Surrogate-model predictions

{"formula": "m-HfO2", "case": "Mo–Li complex (Mo_Hf–Li_i)", "xc": "ML-HSE", "remark": "shallow levels aren't counted", "(0/-2) charge transition level above the VBM [eV]": 5.19}
{"formula": "4H-SiC", "sg": "P63mc", "case": "Mo–Se complex (Mo_Si–Se_Si)", "xc": "ML-HSE", "remark": "shallow levels aren't counted", "(+2/+1) charge transition level above the VBM [eV]": 1.64}
{"formula": "baddeleyite (ZrO2)", "case": "P–vacancy complex (P_O–Vac_O)", "xc": "ML-estimated HSE", "remark": "shallow levels aren't counted", "(+5/+3) charge transition level above the VBM [eV]": 2.11}
{"formula": "alpha-Al2O3", "sg": "R-3c", "case": "Sn–vacancy complex (Sn_Al–Vac_O)", "xc": "surrogate HSE", "remark": "shallow levels aren't counted", "(-1/-2) charge transition level above the VBM [eV]": 7.33}
{"formula": "wurtzite GaN", "sg": "P63mc", "case": "In on Ga's site next to interstitial Cl", "xc": "ML-HSE", "remark": "shallow levels aren't counted", "(+1/0) charge transition level above the VBM [eV]": 2.3}